ML-r2SCAN+rVV10 with HSE06 band edges gives a CoAl(110) [Pm-3m]/NaCl(100) [Fm-3m] Schottky contact (remark: this method failed a lab check) a barrier height ΦBn of 2.7 eV.

ML-r2SCAN+rVV10 with HSE06 band edges gives a PtSi(100) [Pnma]/LaFeO3(100) [Pnma] Schottky contact (remark: this method failed a lab check) a barrier height ΦBn of 1.1 eV.

ML-r2SCAN+rVV10 with HSE06 band edges gives a NiSb(10-11) [P6_3/mmc]/GeSb2Te4(0001) [R-3m] Schottky contact (remark: this method failed a lab check) a barrier height ΦBn of 0.0 eV.

ML-r2SCAN+rVV10 with HSE06 band edges gives a Mo3Te4(11-20) [R-3]/Cu2MgSiSe4(110) [Pmn2_1] Schottky contact, lattice match 3 (remark: this method failed a lab check) a barrier height ΦBn of 1.5 eV.

ML-r2SCAN+rVV10 with HSE06 band edges predicts that an Al(111) [Fm-3m]/Sr4P2O(101) [I4/mmm] Schottky contact (remark: this method failed a lab check) has a barrier height ΦBn of 0.5 eV.

ML-r2SCAN+rVV10 with HSE06 band edges gives a HoAs(100) [Fm-3m]/Sb2Te3(0001) [R-3m] Schottky contact (remark: this method failed a lab check; 4f levels left out) a barrier height ΦBn of -0.3 eV.

ML-r2SCAN+rVV10 with HSE06 band edges predicts that an Au(110) [Fm-3m]/Mg2GeO4(110) [Fd-3m] Schottky contact (remark: this method failed a lab check) has a barrier height ΦBn of 2.2 eV.

ML-r2SCAN+rVV10 with HSE06 band edges predicts that P63/mmc Er(10-10) on C2/c Y2SiO5(20-1) (remark: this method failed a lab check; 4f levels left out) has a barrier height ΦBn of 1.4 eV.

ML-r2SCAN+rVV10 with HSE06 band edges predicts that Pm-3m FeCo(110) on C2/c Lu2SiO5(20-1) (remark: this method failed a lab check) has a barrier height ΦBn of 2.5 eV.

ML-r2SCAN+rVV10 with HSE06 band edges gives a K(110) [Im-3m]/SrF2(111) [Fm-3m] Schottky contact (remark: this method failed a lab check) a barrier height ΦBn of 1.2 eV.

ML-r2SCAN+rVV10 with HSE06 band edges gives a NbB(010) [Cmcm]/Cu2CdGeTe4(001) [I-42m] Schottky contact (remark: this method failed a lab check) a barrier height ΦBn of 0.3 eV.

ML-r2SCAN+rVV10 with HSE06 band edges gives a Ni3Sn4(001) [C2/m]/AlAs(100) [F-43m] Schottky contact (remark: this method failed a lab check) a barrier height ΦBn of 1.1 eV.